Estimates for ideal, clean interfaces

TiAl (110) [P4/mmm] grown on HgF₂ (110) [Fm-3m] by ML-r²SCAN+rVV10 (remark: this method failed a lab check: work of separation) → work of separation W_sep 3.98 J m⁻²
MnPd (101) [P4/mmm] grown on MoO₃ (100) [Pnma] by ML-r²SCAN+rVV10 (remark: this method failed a lab check: work of separation) → work of separation W_sep 1.82 J m⁻²
Ni (110) [Fm-3m] grown on ZrH₂ (101) [I4/mmm] by ML-r²SCAN+rVV10 → work of separation W_sep 3.29 J m⁻²
YScO₃ (100) [Pnma] grown on Li₂S (110) [Fm-3m] by ML-r²SCAN+rVV10 → work of separation W_sep 1.24 J m⁻²